Mg4TlSi2BS11 (space group I-42m, No. 121) | ML-r2SCAN | VB1–VB2 splitting: 0.015 eV
Ca2In2S5 (space group P-3m1) | ML-r2SCAN | VB1–VB2 splitting: 0.000 eV
NaLi3VSb3P8O32 (space group P1) | ML-r2SCAN | VB1–VB2 splitting: 0.149 eV
P18H16S2 (space group P21/c) | ML-r2SCAN+rVV10 | VB1–VB2 splitting: 0.001 eV